Estimates from a network trained on simulations for known or invented materials (not simulated directly).

Compound, Space group, System, Functional, Result
rhombohedral C (carbon), R3̄m, single rhodium impurity atom, ML-r2SCAN+rVV10, solution enthalpy referenced to the pure solute element 5.24 eV
trigonal CsScP₂S₆, P312, at 300 kelvin, ML-r2SCAN+rVV10, lattice thermal conductivity κ_pure of isotopically pure material 1.22 W/m·K